Surrogate-model predictions

{"formula": "Pbcn V2C(010) on Pnma SnSe(100)", "xc": "ML-r2SCAN+rVV10", "remark": "this method failed a lab check: work of separation", "work of separation [J/m²]": 2.01}
{"formula": "Ni3Sn4 (20-1) on top of Ta3B2 (110)", "xc": "ML-r2SCAN+rVV10", "work of separation [J/m²]": 3.56}
{"formula": "CuMnAs (001) on top of Sr2Nb5O9 (001)", "xc": "ML-r2SCAN+rVV10", "work of separation [J/m²]": 1.35}
{"formula": "Ir(001) on Ta-ended Ta2AlC(0001) (211 MAX structure)", "xc": "ML-r2SCAN+rVV10", "remark": "this method has passed no lab check, and failed one on pairs that react", "work of separation [J/m²]": 7.14}
{"formula": "Li (110) on top of Hf5Ge3 (10-10)", "xc": "ML-r2SCAN+rVV10", "work of separation [J/m²]": 2.05}
{"formula": "NdPt2 (100) on top of YScO3 (100)", "xc": "ML-r2SCAN+rVV10", "remark": "this method failed a lab check: work of separation", "work of separation [J/m²]": 1.83}
{"formula": "CuPd (110) bonded to Ta-terminated tungsten carbide-structured TaN (10−12)", "xc": "ML-r2SCAN+rVV10", "remark": "this method has passed no lab check, and failed one on pairs that react", "work of separation [J/m²]": 4.12}
{"formula": "P6/mmm TaB2(0001) on Cmcm ZrSi(111)", "xc": "ML-r2SCAN+rVV10", "work of separation [J/m²]": 4.34}